CuAlEr3Rb3Te8 (R-3m) by ML-r2SCAN and r2SCAN+rVV10 => ε_∞ 6.89